# ML estimates for real and hypothetical materials

When BaZn(CO3)F2 (P63/m) is calculated with ML-r²SCAN+U, the estimated derivative of the band gap with respect to ln V is -4.32 eV.